Surrogate-model predictions

When P6/mmm SrPd5 (11-21) on an I-42d cadmium germanium arsenide (110) substrate is calculated with surrogate r2SCAN+rVV10 (remark: this method failed a lab check: work of separation), the ideal work of separation is 2.22 J m⁻².